# Surrogate-model predictions for materials that may not exist

Compound	Method	Remark	Work of interfacial separation [J m⁻²]
Au (111) on top of Fe3Si (110)	ML-r²SCAN+rVV10	this method failed a lab check	3.06
HfW2 (111) on top of Te2O5 (001)	ML-r²SCAN+rVV10	this method failed a lab check	4.63